Calculated results with some random noise added

Calculations on Ba at a site normally held by Hf in the first coordination shell of C at a site normally held by O in monoclinic HfO2 (P21/c) with approximate HSE06 (remark: the host may rearrange around Ba_Hf–C_O(+6); Ba_Hf–C_O(+6) may not be converged; the host may rearrange around Ba_Hf–C_O(+4); Ba_Hf–C_O(+4) may not be converged) yield a transition level above valence band (+6/+4) of 0.48 eV.